Estimates, from a fitted model

Columns: ML-estimated Debye temperature [K]; ML-estimated formation enthalpy [eV/atom]; ML-estimated polycrystalline bulk modulus [GPa]
MgCdNi4 (F-43m) | 346, -0.15, 140
LaFeAsO₀.₉F₀.₁ | 315, -2.01, 90
CeCo₁₂K₅O₂₄Zn₂ | 371, -1.63, 100
Y₂ReN₂ (Pnma) | 393, -1.39, 170
CsRu₂As₂ | 217, -0.47, 45
Na0.467K0.467Li0.066Nb0.95Ta0.05O3 | 467, -2.74, 120
iron monochloride | 215, -0.83, 33
Nb₁.₁Ru₀.₉ | 364, -0.23, 250
Sc₆Ni₇Ge₁₆ | 361, -0.60, 120
Ba₂ZnAs₂Cu₂O₂ | 272, -1.38, 71
Zr₂CrS₄ | 358, -1.57, 90
La₃Ni₂₀Sb₆ | 293, -0.39, 120
FeCl₂Se₂ | 181, -0.63, 21
NdSi₂Rh₀.₂₅Ru₀.₇₅ | 375, -0.86, 130
Fe₃V | 470, -0.04, 170
CoSb0.95P0.05 | 355, -0.22, 140
TaFeNi2 | 377, -0.22, 210
Fe₀.₈₈Si₀.₁₂ | 449, -0.12, 150
TaReB | 433, -0.57, 340
CaGe₂Rh₂ | 332, -0.81, 100
SmAl₂Au₅ | 191, -0.59, 120
CoNi₇Sn₄ | 326, -0.23, 160
B₃Ga₅O₁₂ | 636, -2.43, 170
LiTaS2 | 374, -1.43, 90
Na0.88Sb3O0.58Cu3.42 | 203, -0.24, 56
Re₂Mo₃Sb₃ | 259, -0.05, 150
Ta5AlSn2 (I4/mcm) | 281, -0.22, 180
Be₀.₅Zn₀.₅O | 647, -2.45, 170
LaCu₀.₃₈Ag₀.₀₂Te₂ | 214, -1.39, 53
Sc9AlMo2Os3C13 | 535, -0.58, 200
Na₆YIn₃Ag₄ | 193, -0.17, 32
Nd₂₆Ge₉Ru₈ | 192, -0.60, 60